Values estimated by a neural network (not simulated directly)

We ran an ML model of the study of a defect (r2SCAN, against HSE06's band edges) on the Al_i defect in TiBaO3 (Amm2, #38) (remark: further charges may be stable) and found that its formation energy of the defect with the Fermi level at mid-gap, under growth conditions that favour it is -0.24 eV. When interstitial Fe in BeAl2SiN4 (I-4) is calculated with an ML model of the study of a defect (r2SCAN, against HSE06's band edges) (remark: further charges may be stable), the formation energy of the defect with the Fermi level at mid-gap, under growth conditions that favour it is 5.28 eV. We ran an ML model of the study of a defect (r2SCAN+rVV10, against HSE06's band edges) on the K_i defect in PuScK2S4 (P2/m, #10) (remark: further charges may be stable) and found that its formation energy of the defect with the Fermi level at mid-gap, under growth conditions that favour it is 1.79 eV. We ran ML-r2SCAN with HSE06 band edges on the La_H defect in C6H4N2O7U (P212121, #19) (growth conditions giving the lowest defect formation energy) (remark: further charges may be stable) and found that its defect formation energy at mid-gap is 2.83 eV. We ran ML-r2SCAN+rVV10 with HSE06 band edges on vanadium substituting for tin in SnSe2 (I-42d, #122) (growth conditions giving the lowest defect formation energy) (remark: further charges may be stable) and found that its defect formation energy at mid-gap is 0.87 eV. When the N_O defect in ordered Hf0.75Ti0.25O2 (P-1, #2) (growth conditions giving the lowest defect formation energy) is calculated with ML-r2SCAN with HSE06 band edges (remark: further charges may be stable), the defect formation energy at mid-gap is 1.92 eV. When the Ni_i defect in WErO4F (P21/c, #14) (growth conditions giving the lowest defect formation energy) is calculated with ML-r2SCAN with HSE06 band edges (remark: further charges may be stable), the defect formation energy at mid-gap is 1.04 eV. We ran ML-r2SCAN+rVV10 with HSE06 band edges on the v_S defect in UBa2Tl3S6 (C2/m, #12) (growth conditions giving the lowest defect formation energy) (remark: further charges may be stable) and found that its defect formation energy at mid-gap is 1.64 eV. We ran ML-r2SCAN with HSE06 band edges on the K_i defect in ZrK3F7 (Cm, #8) (growth conditions giving the lowest defect formation energy) (remark: further charges may be stable) and found that its defect formation energy at mid-gap is -1.45 eV. We ran ML-r2SCAN with HSE06 band edges on the Sm_Bi defect in Nb3Bi7O18 (P1, #1) (growth conditions giving the lowest defect formation energy) (remark: further charges may be stable) and found that its defect formation energy at mid-gap is 0.19 eV. When the Mg_Al defect in AlY7O12 (P-1, #2) (growth conditions giving the lowest defect formation energy) is calculated with ML-r2SCAN with HSE06 band edges (remark: further charges may be stable), the defect formation energy at mid-gap is -0.14 eV. We ran ML-r2SCAN with HSE06 band edges on the Ta_i defect in Sn3O4 (P42/mbc, #135) (growth conditions giving the lowest defect formation energy) (remark: further charges may be stable) and found that its defect formation energy at mid-gap is 4.54 eV. When the Ba_Rb defect in AlRbSiO4 (Pna21, #33) (growth conditions giving the lowest defect formation energy) is calculated with ML-r2SCAN with HSE06 band edges (remark: further charges may be stable), the defect formation energy at mid-gap is -0.75 eV. When N on O's site in CaAl4O7 (C2/c) (in the growth that favours it most) is calculated with ML-r2SCAN with HSE06 band edges (remark: further charges may be stable), the defect formation energy at mid-gap is 1.81 eV. When the Mg_Li defect in Li3NaSiO4 (I41/a, #88) (growth conditions giving the lowest defect formation energy) is calculated with ML-r2SCAN with HSE06 band edges (remark: further charges may be stable), the defect formation energy at mid-gap is -0.31 eV. When O vacancy in SnSi2O5 (C2) (in the growth that favours it most) is calculated with ML-r2SCAN with HSE06 band edges (remark: further charges may be stable), the defect formation energy at mid-gap is 2.30 eV. We ran ML-r2SCAN with HSE06 band edges on the N_O defect in InTl2Na3O6 (C2/m, #12) (growth conditions giving the lowest defect formation energy) (remark: further charges may be stable) and found that its defect formation energy at mid-gap is 4.24 eV. We ran ML-r2SCAN with HSE06 band edges on Rh on Zn's site in Zn2SeS (R3m) (in the growth that favours it most) (remark: further charges may be stable) and found that its defect formation energy at mid-gap is 1.38 eV. When F on Se's site in BaLaAuTeSe2 (Cmcm) (in the growth that favours it most) is calculated with ML-r2SCAN+rVV10 with HSE06 band edges (remark: further charges may be stable), the defect formation energy at mid-gap is 1.97 eV. We ran ML-r2SCAN+rVV10 with HSE06 band edges on Ge vacancy in CsTlGeS3 (P-1) (in the growth that favours it most) (remark: further charges may be stable) and found that its defect formation energy at mid-gap is 1.06 eV. When the Be_i defect in CdCu2GeTe3Se (Cm, #8) is calculated with an ML model of the study of a defect (r2SCAN+rVV10, against HSE06's band edges) (remark: further charges may be stable), the formation energy of the defect with the Fermi level at mid-gap, under growth conditions that favour it is 2.49 eV. When the H_i defect in Ca5SrO6 (C2/m, #12) (growth conditions giving the lowest defect formation energy) is calculated with ML-r2SCAN with HSE06 band edges (remark: further charges may be stable), the defect formation energy at mid-gap is 1.46 eV. We ran ML-r2SCAN with HSE06 band edges on Li on Sr's site in SrSeO3 (P21/m) (in the growth that favours it most) (remark: further charges may be stable) and found that its defect formation energy at mid-gap is 0.43 eV. We ran ML-r2SCAN with HSE06 band edges on the S_i defect in Al2S3 (P61, #169) (growth conditions giving the lowest defect formation energy) (remark: further charges may be stable) and found that its defect formation energy at mid-gap is 1.34 eV. When the La_Zr defect in Zr2N2Se (P63/mmc, #194) (growth conditions giving the lowest defect formation energy) is calculated with ML-r2SCAN with HSE06 band edges (remark: further charges may be stable), the defect formation energy at mid-gap is 1.74 eV. We ran ML-r2SCAN+rVV10 with HSE06 band edges on V on Sn's site in Ag2SnTe2Se (Cmc21) (in the growth that favours it most) (remark: further charges may be stable) and found that its defect formation energy at mid-gap is 0.87 eV. We ran ML-r2SCAN with HSE06 band edges on the H_i defect in VMg2N3 (Cmc21, #36) (growth conditions giving the lowest defect formation energy) (remark: further charges may be stable) and found that its defect formation energy at mid-gap is 0.71 eV. When the v_Zn defect in ZnMgSi2P4 (I-4, #82) (growth conditions giving the lowest defect formation energy) is calculated with ML-r2SCAN with HSE06 band edges (remark: further charges may be stable), the defect formation energy at mid-gap is 2.11 eV. We ran ML-r2SCAN+rVV10 with HSE06 band edges on the S_Ga defect in GaCdSbS (R3m, #160) (growth conditions giving the lowest defect formation energy) (remark: further charges may be stable) and found that its defect formation energy at mid-gap is 2.90 eV. We ran ML-r2SCAN with HSE06 band edges on Br on O's site in RaOs2O6 (P212121) (in the growth that favours it most) (remark: further charges may be stable) and found that its defect formation energy at mid-gap is 2.13 eV. When the v_Te defect in GaMg2AgTe4 (I-42m, #121) (growth conditions giving the lowest defect formation energy) is calculated with ML-r2SCAN+rVV10 with HSE06 band edges (remark: further charges may be stable), the defect formation energy at mid-gap is 2.58 eV. When the H_i defect in BiGa2P (I-42d, #122) is calculated with an ML model of the study of a defect (r2SCAN+rVV10, against HSE06's band edges) (remark: further charges may be stable), the formation energy of the defect with the Fermi level at mid-gap, under growth conditions that favour it is 1.72 eV.